SnMg₂Te₂I₂ (R-3m, No. 166), H at an interstitial site (Hᵢ) by an ML model of the study of a defect (r²SCAN+rVV10, against HSE06's band edges) (remark: further charges may be stable) -> E_f(defect) at EF = (EV + EC)/2 for the most favorable chemical potentials 1.42 eV
Ag2MgIn2S5 (R3c), interstitial H by an ML model of the study of a defect (r²SCAN, against HSE06's band edges) (remark: further charges may be stable) -> E_f(defect) at EF = (EV + EC)/2 for the most favorable chemical potentials 0.96 eV
Si2BAs (I-42d), interstitial H by an ML model of the study of a defect (r²SCAN, against HSE06's band edges) (remark: further charges may be stable) -> E_f(defect) at EF = (EV + EC)/2 for the most favorable chemical potentials 1.72 eV
Lu₂SrO₄ (Pnma, No. 62), interstitial O (Oᵢ), under the most favorable growth conditions for the defect by ML-r²SCAN with HSE06 band edges (remark: further charges may be stable) -> formation energy ΔEf with the Fermi level at the center of the bandgap 1.73 eV
WS2 (P63/mmc), As on S's site, in the growth that favours it most by ML-r²SCAN+rVV10 with HSE06 band edges (remark: further charges may be stable) -> formation energy ΔEf with the Fermi level at the center of the bandgap 0.29 eV
SnIn₂ZnP₄ (I-42m, No. 121), substitutional Se impurity at the P site (SeP) by an ML model of the study of a defect (r²SCAN, against HSE06's band edges) (remark: further charges may be stable) -> E_f(defect) at EF = (EV + EC)/2 for the most favorable chemical potentials 0.40 eV
ScSbSe₃ (P2₁/m, No. 11), substitutional Sn impurity at the Sb site (SnSb), under the most favorable growth conditions for the defect by ML-r²SCAN+rVV10 with HSE06 band edges (remark: further charges may be stable) -> formation energy ΔEf with the Fermi level at the center of the bandgap -0.24 eV
CaBaO₂ (Pnma, No. 62), H at an interstitial site (Hᵢ), under the most favorable growth conditions for the defect by ML-r²SCAN with HSE06 band edges (remark: further charges may be stable) -> formation energy ΔEf with the Fermi level at the center of the bandgap 0.69 eV